A fitted model's guesses for real and hypothetical materials (not calculations).

| Crystal | Symmetry | Case | Functional | Remark | Result |
|---|---|---|---|---|---|
| W3Te4 | P63/m | paired W-on-Te and Te-on-W antisites, charge: 0 | ML-r²SCAN+rVV10 | - | formation energy of a close antisite pair 5.84 eV |
| InP/AlAs heterojunction, strained to InP (001) | - | - | ML-HSE06 + spin-orbit coupling | this method failed a lab check | electron barrier from InP into AlAs 0.33 eV |
| LiRaPo2 | P4/nmm | - | ML-r²SCAN+rVV10 | - | elastic shear modulus 14.7 GPa |
| NaYSnO4 | Pnma | - | ML-r²SCAN+rVV10 | - | formation energy per atom -2.63 eV atom⁻¹ |
| Fm-3m SrTe(100) on R3c BiInO3(11-20) | - | - | ML-r²SCAN+rVV10 | this method failed a lab check | ideal work of separation 0.88 J/m² |
| Sr4Ta2Ga4Pd3Pt3 | Pm | - | ML-r2SCAN | - | plasma frequency ωp 2.56 eV |
| BaB3N4H | Pnma | - | ML-r2SCAN | - | optical dielectric constant calculated with r2SCAN 4.00 |
| melt-quenched amorphous (SiO2)0.603(Y2O3)0.282(ZrO2)0.115 | - | - | ML-r²SCAN+rVV10 | a learned potential made the glass | formation energy -3.44 eV atom⁻¹ |
| melt-quenched amorphous AlO0.396N0.736 | - | - | ML-r2SCAN | a learned potential made the glass | static relative permittivity 9.8 |
| P | R-3m | dilute Sn solute | ML-r²SCAN+rVV10 | - | enthalpy of solution from the pure element 0.77 eV |
| Sc4C3Zn | Cmc21 | - | ML-r2SCAN | - | plasma frequency ωp 2.32 eV |
| HfZr2V5C4N4 | P3m1 | - | ML-r2SCAN | - | elastic shear modulus 189 GPa |
| melt-quenched amorphous Ge9Si35Se56 | - | - | ML-r²SCAN with HSE06's shift | a learned potential made the glass; this method failed a lab check | estimated Tauc gap 1.96 eV |
| MgAl2S4 (magnesium thioaluminate) | R-3m | Nd-on-Mg substitution (Nd_{Mg}), under the most favorable growth conditions for the defect | ML-r²SCAN+rVV10 with HSE06 band edges | further charges may be stable | defect formation enthalpy with the Fermi energy at midgap 0.56 eV |
| P63/mmc Ta2GaC(0001) on F-43m CoP(110) | - | - | ML-r²SCAN+rVV10 with HSE06 band edges | this method failed a lab check | n-type barrier height 0.70 eV |
| V3I2Br4N9O6 | P-1 | - | ML-r²SCAN+rVV10 | - | elastic shear modulus 8.2 GPa |